# Estimates from a network trained on simulations for known or invented materials (not simulated directly)

[ML-DFT-r2SCAN] InAu4Pd4 (I4/mmm): ωp = 6.2 eV
[an ML model of a dielectric-dependent hybrid + SOC] Ba0.5Ca0.5Hf0.25Sn0.75O3/NaSbO3 on LaAl0.75Y0.25O3(001) (remark: this method failed a lab check): ΔEc (NaSbO3 relative to Ba0.5Ca0.5Hf0.25Sn0.75O3) = -2.2 eV
[ML-DFT-r2SCAN] Pd (Fm-3m), dilute Mn solute: solution energy relative to the elemental solute = -1.6 eV
[ML-r2SCAN+rVV10] brownmillerite Al2Ca2O5: bulk modulus = 154 GPa
[ML-DFT-r2SCAN] V3S8 (001) (Pmma): adsorption energy E_ads of F at the r2SCAN level = 0.7 eV
[ML-DFT-HSE06] amorphous In14Al9Se55Te22 (remark: a learned potential made the glass): predicted electronic band gap ignoring tail states = 1.7 eV
[ML-DFT-HSE06] Mn5CuTe8 (F-43m): predicted band gap = 0.0 eV
[ML-DFT-r2SCAN] NdLaO3 (10-11) (R3c), from the bulk band edges (remark: 4f levels left out): ionization energy = 4.5 eV
[ML-r2SCAN+rVV10] melt-quenched amorphous SiMgBOx (Si:Mg:B = 66:21:13) (remark: a learned potential made the glass): density (d) = 2.4 g/cm3
[ML-r2SCAN+rVV10] 3C-Ag (111)/monoclinic YTaO4 (001) (remark: this method failed a lab check): separation work = 0.6 J/m2
[ML-DFT-r2SCAN] MnTiO2 (P63/mmc): ΔEf = -2.4 eV atom⁻¹
[ML-DFT-r2SCAN] Cu/Ge (111): interfacial energy γ = 0.9 J/m2